crystal	space group	case	theory	remark	result
Li₂ThO₃	No. 15	-	ML-r2SCAN	-	universal anisotropy index 1.88
BiSbO₃	No. 14	-	ML-r²SCAN+U	-	hole density of states mass 3.29 m_e
SnTa₂O₆	No. 160	-	ML-r2SCAN	-	highest phonon frequency 973 cm-1
Ca₂WO₅	No. 5	-	ML-r2SCAN	-	largest harvesting figure 8.52 GPa
Ho₂Mn₂In	No. 136	-	ML-r2SCAN	-	longitudinal sound speed 3.71 km/s
SrNb3O7As	Cm	-	ML-r²SCAN shifted to the HSE06 gap	-	onset of direct absorption at 10 per μm 1.95 eV
Sr2MgAs2	Cmc21	at 300 K	ML-r2SCAN	-	lattice thermal diffusivity 2.01 mm²/s
neodymium aluminum oxide	No. 221	-	ML-r²SCAN with spin–orbit coupling	4f levels left out	r2SCAN gap with the coupling 3.77 eV